Estimates from a network trained on simulations for possibly hypothetical materials (not simulated directly):

- UPuO5 (C2/c, no. 15): ML-DFT-r2SCAN electron mass (along c) 4 m_e
- AuCoS2 (R-3m, no. 166): ML-DFT-r2SCAN electron mass (along c) 0.4 m_e
- CsTaSCl4 (C2, no. 5): ML-r2SCAN+rVV10 electron mass (along c) 1.5 m_e
- BaMnSb (P4/nmm, no. 129): ML-DFT-r2SCAN electron mass (along c) 1.0 m_e
- Cr2FeCo3Bi6O18 (P2_12_12, no. 18): ML-r2SCAN+U electron mass (along c) 7 m_e
- ZrNb(AsO4)3 (R3c, no. 161): ML-DFT-r2SCAN electron mass (along c) 3 m_e
- C12H8Cl2Br2Pb (R3): ML-r2SCAN+rVV10 electron mass (along c) 1.7 m_e
- Y2BiF11 (Ibam, no. 72): ML-DFT-r2SCAN electron mass (along c) 1.2 m_e
- K3PuNp4P10Se5 (P-1, no. 2): ML-DFT-r2SCAN electron mass (along c) 7 m_e
- C4H16I4N2O2Sn (P2_1/c, no. 14): ML-r2SCAN+rVV10 electron mass (along c) 0.4 m_e
- Zr3CrIn3Ga2F18 (P312): ML-r2SCAN+U electron mass (along c) 10 m_e
- Ba3Ti4Ta4S21 (C2/c, no. 15): ML-DFT-r2SCAN electron mass (along c) 1.3 m_e
- Li6Ba8Mg2NF23 (I4/mmm, no. 139): ML-DFT-r2SCAN electron mass (along c) 1.5 m_e
- calcium lanthanum sulphide (Iba2, no. 45): ML-r2SCAN+rVV10 electron mass (along c) 0.7 m_e
- In3VO6 (R-3, no. 148): ML-DFT-r2SCAN electron mass (along c) 0.3 m_e
- Ba2CdGeTe4 (I-42m, no. 121): ML-r2SCAN+rVV10 electron mass (along c) 0.5 m_e
- Rb3LaTe2O9 (P6_3/mmc, no. 194): ML-DFT-r2SCAN electron mass (along c) 0.6 m_e
- LaCa2MnH8 (P-3m1, no. 164): ML-DFT-r2SCAN electron mass (along c) 1.1 m_e
- C2H4O2N2 (P21/c): ML-DFT-r2SCAN electron mass (along c) 1.5 m_e
- LiIn4AgBi2S10 (R-3m, no. 166): ML-DFT-r2SCAN electron mass (along c) 0.6 m_e
- LiBaNpSe3 (Cmcm, no. 63): ML-r2SCAN+rVV10 electron mass (along c) 0.7 m_e
- Ba4Bi6Se13 (P21/m): ML-r2SCAN+rVV10 electron mass (along c) 1.2 m_e
- KGaCl4 (Pnma): ML-r2SCAN+rVV10 electron mass (along c) 0.6 m_e
- Dy2HfSe5 (Pnma, no. 62): ML-DFT-r2SCAN electron mass (along c) 0.9 m_e